The (20-1) surface of Sr8NiAu2 (C2/m) was studied in an ML model of the study of adsorption in HSE06 (starting from r2SCAN's structures), where its adsorption energy E_ads of H at the HSE06 level equals -0.67 eV.
Within ML-RPBE, the BaPdCu (0001) surface (P6₃/mmc) is found to have a ΔE_H (RPBE) of -0.30 eV.
the ZnNd₂O₄ (101) surface (Cmcm) was studied in ML-RPBE, where its ΔE_H (RPBE) equals 0.28 eV.
Within ML-RPBE, the Ni₂Se (001) surface (P4/nmm) is found to have an OH adsorption energy (RPBE) of 1.39 eV.
The (010) surface of Au2CSe (Pc) was studied in an ML model of the study of adsorption in HSE06 (starting from r2SCAN's structures), where its adsorption energy E_ads of N at the HSE06 level equals 2.54 eV.
the La₅Co₃Ge₁₀ (001) surface (P4/nmm) was studied in an ML model of the study of adsorption in HSE06 (starting from r2SCAN's structures), where its adsorption energy E_ads of OH calculated with the HSE06 hybrid functional equals -1.26 eV.
the ScNbO₄ (010) surface (P2/c) was studied in ML-RPBE, where its COOH adsorption energy (RPBE) equals 0.58 eV.
the RaGa₂P₂ (101̄0) surface (P6₃/mmc) was studied in an ML model of the study of adsorption in HSE06+D4 (starting from r2SCAN's structures), where its S adsorption energy (HSE06+D4) equals -1.32 eV.